Crystal; Symmetry; Functional; Result
Pu4ZnGaC2; R3m, No. 160; ML-r²SCAN; unscreened plasma energy of free electrons 1.73 eV
Y6Hf6Co6Sn3W2; R3m; ML-r²SCAN; mean interband ε2 from 800 to 2500 nm 29.6